Surrogate-model predictions

I-42m Cu2CdSnTe4(001) on F-43m GaSb(110) by ML-estimated r²SCAN+rVV10 -> work of separation W_sep 0.4 J m⁻²
ZrW2(111) (Fd-3m) with an Al(110) (Fm-3m) overlayer by ML-estimated r²SCAN+rVV10 -> work of separation W_sep 4.7 J m⁻²
Ta2AlC(0001) (P6_3/mmc) with a Pd(111) (Fm-3m) overlayer by ML-estimated r²SCAN+rVV10 -> work of separation W_sep 5.6 J m⁻²
R-3m As(0001) on Pnnm RuSb2(110) by ML-estimated r²SCAN+rVV10 (remark: this method failed a lab check: work of separation) -> work of separation W_sep 0.4 J m⁻²
Pm-3m NiAl(110) on Pbam Pb3O4(100) by ML-estimated r²SCAN+rVV10 (remark: this method failed a lab check: work of separation) -> work of separation W_sep 2.4 J m⁻²
Mo5Ge3(110) (I4/mcm) with an Au(111) (Fm-3m) overlayer by ML-estimated r²SCAN+rVV10 -> work of separation W_sep 2.9 J m⁻²
NaLuS2(10-14) (R-3m) with a La2GeI2(0001) (R-3m) overlayer by ML-estimated r²SCAN+rVV10 -> work of separation W_sep 0.3 J m⁻²
Li(111) (Im-3m) with a SrGa4(101) (I4/mmm) overlayer by ML-estimated r²SCAN+rVV10 -> work of separation W_sep 2.1 J m⁻²
CoSi2(111) (Fm-3m) with a Ti5Te4(100) (I4/m) overlayer by ML-estimated r²SCAN+rVV10 -> work of separation W_sep 0.9 J m⁻²
I4/mcm Ni2B(110) on Im-3m Ta(111) by ML-estimated r²SCAN+rVV10 -> work of separation W_sep 5.1 J m⁻²
Pb2OClF(010) (Cmme) with a ThN(100) (Fm-3m) overlayer by ML-estimated r²SCAN+rVV10 (remark: this method failed a lab check: work of separation) -> work of separation W_sep 0.8 J m⁻²
VB(010) (Cmcm) with a PtIn2(110) (Fm-3m) overlayer by ML-estimated r²SCAN+rVV10 -> work of separation W_sep 3.1 J m⁻²